Estimates from a network trained on simulations for known or invented materials (not first-principles results).

1. bilayer AlNiTe4: ML-r²SCAN+rVV10 (remark: this method failed a lab check) work of separation 0.379 J/m²
2. GaP₁₋ₓSbₓ (x = 0.5)/AlAs₁₋ₓPₓ (x = 0.6875) heterojunction, pseudomorphic on AlAs₀.₄₅P₀.₅₅(110): ML-HSE06+SOC (remark: this method failed a lab check) hole barrier from the first layer into the second 1.43 eV